Estimates for ideal, clean interfaces

Im-3m Na(110) on I-42m Cu2HgSiTe4(110) | ML-r2SCAN+rVV10 (remark: this method failed a lab check: work of separation) | work of separation per unit area 1.3 J m⁻²
BaPdS2(110) covered by TlBr(110) | ML-r2SCAN+rVV10 | work of separation per unit area 0.49 J m⁻²
Cu2O(110) covered by CoSi(110) | ML-r2SCAN+rVV10 (remark: this method failed a lab check: work of separation) | work of separation per unit area 2.5 J m⁻²
Pm-3m CoAl(110) on R32 Ni3Se2(10-11) | ML-r2SCAN+rVV10 | work of separation per unit area 1.97 J m⁻²
Bi2O2S(021) covered by BiOF(001) | ML-r2SCAN+rVV10 | work of separation per unit area 0.38 J m⁻²
NaCl(110) covered by HgF2(110) | ML-r2SCAN+rVV10 | work of separation per unit area 0.92 J m⁻²
RhTe(10-11) covered by HfN(100) | ML-r2SCAN+rVV10 | work of separation per unit area 2.52 J m⁻²
PrN(100) covered by LiZn(110) | ML-r2SCAN+rVV10 (remark: this method failed a lab check: work of separation) | work of separation per unit area 1.08 J m⁻²
TaRuSb(110) covered by ZnTe(100) | ML-r2SCAN+rVV10 | work of separation per unit area 1.26 J m⁻²
B-terminated YB2(0001) with a Ca(001) overlayer | ML-r2SCAN+rVV10 (remark: this method has passed no lab check, and failed one on pairs that react) | interface separation energy 3.66 J m⁻²
Ni3Sn4(100) covered by Ta2AlC(0001) | ML-r2SCAN+rVV10 | work of separation per unit area 4 J m⁻²
Sr4As2O(001) covered by AuBr(001) | ML-r2SCAN+rVV10 | work of separation per unit area 0.39 J m⁻²
MoB(112) with a La(111) overlayer | ML-r2SCAN+rVV10 (remark: this method has passed no lab check, and failed one on pairs that react) | interface separation energy 3.14 J m⁻²
Zn(0001) covered by Ta2N(10-10) | ML-r2SCAN+rVV10 | work of separation per unit area 2.68 J m⁻²
P42/mnm RuO2(100) on I4/mmm WSi2(110) | ML-r2SCAN+rVV10 | work of separation per unit area 2.99 J m⁻²
Ti3O(0001) covered by Cr3C(010) | ML-r2SCAN+rVV10 | work of separation per unit area 5.8 J m⁻²
Ta2O5(100) with a La(001) overlayer | ML-r2SCAN+rVV10 (remark: this method failed a lab check: a work of adhesion's change between two substrates) | interface separation energy 1.89 J m⁻²
Ni2Ge(101) covered by TaO2(100) | ML-r2SCAN+rVV10 | work of separation per unit area 1.29 J m⁻²
BaSrTi2O6(100) [perovskite (110)] covered by LaRu2(100) | ML-r2SCAN+rVV10 (remark: this method failed a lab check: work of separation) | work of separation per unit area 1.7 J m⁻²
P4/mmm FeNi(100) on P63/mmc Mg(0001) | ML-r2SCAN+rVV10 | work of separation per unit area 2.81 J m⁻²
Al(111) covered by NiMnSb(110) | ML-r2SCAN+rVV10 | work of separation per unit area 2.11 J m⁻²
TiS3(10-1) covered by ZnAl2O4(111) | ML-r2SCAN+rVV10 | work of separation per unit area 1.15 J m⁻²
Cd(10-10) covered by Ta3B2(100) | ML-r2SCAN+rVV10 | work of separation per unit area 2.49 J m⁻²
Dy2O2Te(103) covered by LiZn(111) | ML-r2SCAN+rVV10 (remark: this method failed a lab check: work of separation) | work of separation per unit area 0.96 J m⁻²
Pn-3m Cu2O(110) on Fd-3m C(110) | ML-r2SCAN+rVV10 | work of separation per unit area 2.72 J m⁻²
I41/amd YSi2(001) on F-43m InP(100) | ML-r2SCAN+rVV10 (remark: this method failed a lab check: work of separation) | work of separation per unit area 1.71 J m⁻²
N-terminated tungsten carbide-structured TaN(10−12) with an Al(001) overlayer | ML-r2SCAN+rVV10 (remark: this method has passed no lab check, and failed one on pairs that react) | interface separation energy 2.56 J m⁻²
V2B3(010) covered by HfMo2(100) | ML-r2SCAN+rVV10 | work of separation per unit area 4.78 J m⁻²
Ag2BaS2(0001) covered by K(110) | ML-r2SCAN+rVV10 (remark: this method failed a lab check: work of separation) | work of separation per unit area 0.48 J m⁻²
PtP2(100) covered by MgAl2O4(100) | ML-r2SCAN+rVV10 | work of separation per unit area 1.45 J m⁻²
Nb2B3(010) covered by YB4(001) | ML-r2SCAN+rVV10 | work of separation per unit area 4.72 J m⁻²
SrH2(001) covered by YOF(0001) | ML-r2SCAN+rVV10 | work of separation per unit area 0.66 J m⁻²